Within ML-HSE, BaHgSiSe4 [Ama2, #40] is found to have a high-frequency dielectric constant ε∞ of 5.75.
the indium molybdenum rhenium telluride InMo3Re3Te8 [R3, #146] was studied in ML-HSE, where its high-frequency dielectric constant ε∞ equals 16.7.
Within ML-HSE, the barium zinc neptunium oxide BaZnNpO5 [C2/c, #15] is found to have a high-frequency dielectric constant ε∞ of 3.94.
Within ML-r²SCAN, Sr4SiAs4Se4S8 [Cc, #9] is found to have an ion-clamped dielectric constant (r²SCAN) of 6.11.
the lanthanum bismuth oxide LaBi3O6 [Ia-3, #206] was studied in ML-HSE, where its high-frequency dielectric constant ε∞ equals 4.84.
Within ML-r2SCANh, K2W2O7 (potassium ditungstate) [P2_1/c, #14] is found to have a high-frequency dielectric constant ε∞ of 3.67.
KSb3S6 [C2/c, #15] was studied in ML-r²SCAN, where its ion-clamped dielectric constant (r²SCAN) equals 7.66.
Within ML-HSE06, on the structure from r2SCAN+U, Cs6Sr4V2Ni6W9O44 [P2_1, #4] is found to have a high-frequency dielectric constant ε∞ of 3.49.
Within ML-HSE, Y4ReSi2S9F6 [Cmcm, #63] is found to have a high-frequency dielectric constant ε∞ of 4.60.
Within ML-r²SCAN, the sodium bismuth selenide Na3BiSe3 [P2_13, #198] is found to have a high-frequency dielectric constant ε∞ of 5.98.
Within ML-HSE, the yttrium magnesium tin oxide Y2MgSnO6 [P2_1/c, #14] is found to have a high-frequency dielectric constant ε∞ of 3.72.
Within ML-r²SCAN, the cesium rubidium platinum sulfide Cs3RbPtS [R3, #146] is found to have an ion-clamped dielectric constant (r²SCAN) of 4.18.
Within ML-r²SCAN, Si3N4 (silicon nitride) [P31c, #159] is found to have an ion-clamped dielectric constant (r²SCAN) of 4.02.
C2H2CdIN3S [Pbcn] was studied in ML-r2SCAN and r2SCAN+rVV10, where its high-frequency dielectric constant ε∞ equals 3.46.
Within ML-HSE, MgB2O4 [I422] is found to have a high-frequency dielectric constant ε∞ of 2.66.
Cs10RhAs14O3VI2 [P1, #1] was studied in ML-r²SCAN, where its ion-clamped dielectric constant (r²SCAN) equals 4.35.
FeTi6SbO16 [P2, #3] was studied in ML-r2SCAN+U and HSE06, where its high-frequency dielectric constant ε∞ equals 5.47.
Within ML-HSE, the barium calcium platinum oxide Ba3CaPtO6 [R-3c, #167] is found to have a high-frequency dielectric constant ε∞ of 4.13.
ScCrSO6 [P-31c, #163] was studied in ML-HSE, where its high-frequency dielectric constant ε∞ equals 4.07.
LiNbO3-type magnesium metastannate was studied in ML-HSE, where its high-frequency dielectric constant ε∞ equals 3.61.
Within ML-HSE06, on the structure from r2SCANh, the magnesium bismuth arsenide Mg6Bi3As [R-3, #148] is found to have a HSE06 electronic dielectric constant of 11.0.
the strontium cobalt scandium oxide Sr6Co3ScO12 [P-1, #2] was studied in ML-r2SCAN+U and PBEsol+U, where its high-frequency dielectric constant ε∞ equals 5.48.
Within ML-HSE, MnSiNi4Ag2O8 [P-1, #2] is found to have a high-frequency dielectric constant ε∞ of 4.71.
Within ML-r2SCAN and HSE06, Rb3AcSiGe3S11 [C2/c, #15] is found to have a high-frequency dielectric constant ε∞ of 4.09.
Ta3O6N [Cm, #8] was studied in ML-HSE, where its high-frequency dielectric constant ε∞ equals 4.90.
B7AsP6 [P3m1, #156] was studied in ML-r²SCAN, where its ion-clamped dielectric constant (r²SCAN) equals 8.8.
Within ML-HSE, Li2S2 (dilithium disulfide) [P6_3/mmc, #194] is found to have a high-frequency dielectric constant ε∞ of 4.48.
Within ML-r²SCAN, Ta3Zn6Cu3Te12S2 [P2_1, #4] is found to have a high-frequency dielectric constant ε∞ of 8.7.
the strontium hafnium tin oxide Sr2HfSnO6 [P2_1/c, #14] was studied in ML-r²SCAN, where its high-frequency dielectric constant ε∞ equals 3.93.
La2MoN4 [Fddd] was studied in ML-r²SCAN, where its high-frequency dielectric constant ε∞ equals 6.93.
BaCuCTe3 [P2_1, #4] was studied in ML-HSE, where its high-frequency dielectric constant ε∞ equals 7.52.
Within ML-r2SCAN+U and HSE06, BaMo(BO3)2 [R-3, #148] is found to have a high-frequency dielectric constant ε∞ of 3.55.